Machine-learning estimates (not calculations).

ML-r2SCAN+rVV10 with HSE06 band edges run on orthorhombic InSbS3(001)/cubic BaZrO3(110), fit 2 finished: valence band offset (InSbS3 relative to BaZrO3) = 1.09 eV
ML-r2SCAN+rVV10 with HSE06 band edges run on F-43m GaAs(110) on Cmce BaB2Se6(001) finished: valence band offset (GaAs relative to BaB2Se6) = 1.01 eV
ML-r2SCAN+rVV10 with HSE06 band edges run on rhombohedral YOF(0001)/triclinic CaGe2O5(100) finished: valence band offset (YOF relative to CaGe2O5) = 0.81 eV
ML-r2SCAN+rVV10 with HSE06 band edges run on Cmce Ba5Sb4(201) on P-4m2 AlInP2(100) [zincblende (110)], fit 2 finished: valence band offset (Ba5Sb4 relative to AlInP2) = 0.92 eV
ML-r2SCAN+rVV10 with HSE06 band edges run on tetragonal BiOF(001)/γ-AgI(110) finished: valence band offset (BiOF relative to AgI) = -1.94 eV
ML-r2SCAN+rVV10 with HSE06 band edges run on cubic CsF(100)/rhombohedral RbLaO2(10-14) finished: valence band offset (CsF relative to RbLaO2) = -3.00 eV
ML-r2SCAN+rVV10 with HSE06 band edges run on cubic SiGe(110)/trigonal SiO2(01-11) finished: valence band offset (SiGe relative to SiO2) = 4.25 eV
ML-r2SCAN+rVV10 with HSE06 band edges run on monoclinic HfS3(001)/CaHfO3(100) [P4mm] finished: valence band offset (HfS3 relative to CaHfO3) = -0.56 eV
ML-r2SCAN+rVV10 with HSE06 band edges run on cubic CdS(111)B/hexagonal MoTe2(0001) finished: valence band offset (CdS relative to MoTe2) = -0.46 eV
ML-r2SCAN+rVV10 with HSE06 band edges run on scheelite CaWO4(001)/tetragonal SnO2(100) finished: valence band offset (CaWO4 relative to SnO2) = -0.12 eV
ML-r2SCAN+rVV10 with HSE06 band edges run on SiO2(001) [I-42d]/rhombohedral Ba2PCl(10-14) finished: valence band offset (SiO2 relative to Ba2PCl) = -4.75 eV
ML-r2SCAN+rVV10 with HSE06 band edges run on tetragonal BaS3(100)/orthorhombic Rb2Se3(110) finished: valence band offset (BaS3 relative to Rb2Se3) = -0.65 eV
ML-r2SCAN+rVV10 with HSE06 band edges run on Pa-3 PtAs2(110) on Pa-3 MgTe2(100) finished: valence band offset (PtAs2 relative to MgTe2) = 0.25 eV
ML-r2SCAN+rVV10 with HSE06 band edges run on Pnnm FeAs2(101) on P-43m Cu3TaTe4(100) finished: valence band offset (FeAs2 relative to Cu3TaTe4) = 0.32 eV
ML-r2SCAN+rVV10 with HSE06 band edges run on P63/mmc AgAlO2(10-10) on Pm-3m SrTiO3(100) finished: valence band offset (AgAlO2 relative to SrTiO3) = 0.24 eV
ML-r2SCAN+rVV10 with HSE06 band edges run on cubic BeSe(110)/rock-salt LiF(100) finished: valence band offset (BeSe relative to LiF) = 4.53 eV
ML-r2SCAN+rVV10 with HSE06 band edges run on C2/c K2PaF7(11-1) on Cmce KO(111) finished: valence band offset (K2PaF7 relative to KO) = -4.72 eV
ML-r2SCAN+rVV10 with HSE06 band edges run on rhombohedral RbDyS2(11-20)/triclinic Te3SeO8(001), fit 2 (remark: 4f levels left out) finished: valence band offset (RbDyS2 relative to Te3SeO8) = 1.53 eV
ML-r2SCAN+rVV10 with HSE06 band edges run on cubic SrMnO3(100)/rhombohedral KPrO2(10-14) (remark: 4f levels left out) finished: valence band offset (SrMnO3 relative to KPrO2) = 0.17 eV
ML-r2SCAN+rVV10 with HSE06 band edges run on cubic GaSb(111)A/α-Cr2O3(0001) finished: valence band offset (GaSb relative to Cr2O3) = 2.89 eV
ML-r2SCAN+rVV10 with HSE06 band edges run on orthorhombic SiS2(100)/rhombohedral Bi2Te2Se(0001) finished: valence band offset (SiS2 relative to Bi2Te2Se) = -1.58 eV
ML-r2SCAN+rVV10 with HSE06 band edges run on tetragonal BaMoO4(001)/orthorhombic AlInN2(010) [wurtzite (10-10)] finished: valence band offset (BaMoO4 relative to AlInN2) = -2.58 eV
ML-r2SCAN+rVV10 with HSE06 band edges run on TiO2(110) [P4_2/mnm]/MnH2(110) [P4_2/mnm] finished: valence band offset (TiO2 relative to MnH2) = -1.78 eV
ML-r2SCAN+rVV10 with HSE06 band edges run on orthorhombic PbZrO3(001)/half-Heusler LiZnP(110), fit 2 finished: valence band offset (PbZrO3 relative to LiZnP) = -2.29 eV
ML-r2SCAN+rVV10 with HSE06 band edges run on rhombohedral KDyS2(10-14)/cubic InAs(110) (remark: 4f levels left out) finished: valence band offset (KDyS2 relative to InAs) = -1.27 eV
ML-r2SCAN+rVV10 with HSE06 band edges run on monoclinic Ga2O3(100)/orthorhombic TlF(100) finished: valence band offset (Ga2O3 relative to TlF) = -1.55 eV
ML-r2SCAN+rVV10 with HSE06 band edges run on tetragonal BiOI(001)/rock-salt LiI(111) finished: valence band offset (BiOI relative to LiI) = -1.37 eV
ML-r2SCAN+rVV10 with HSE06 band edges run on trigonal PtS2(0001)/hexagonal MoS2(0001) finished: valence band offset (PtS2 relative to MoS2) = -0.17 eV
ML-r2SCAN+rVV10 with HSE06 band edges run on F-43m ZnSe(100) on R-3c LaAlO3(01-12), fit 3 finished: valence band offset (ZnSe relative to LaAlO3) = 1.72 eV
ML-r2SCAN+rVV10 with HSE06 band edges run on orthorhombic Ag2BaSnSe4(001)/trigonal MgBr2(0001) finished: valence band offset (Ag2BaSnSe4 relative to MgBr2) = 3.18 eV
ML-r2SCAN+rVV10 with HSE06 band edges run on P42/mnm GeO2(100) on I-42d CuInSe2(110) finished: valence band offset (GeO2 relative to CuInSe2) = -3.15 eV
ML-r2SCAN+rVV10 with HSE06 band edges run on hexagonal WSe2(0001)/orthorhombic SrSi6N8(100), fit 2 finished: valence band offset (WSe2 relative to SrSi6N8) = 2.02 eV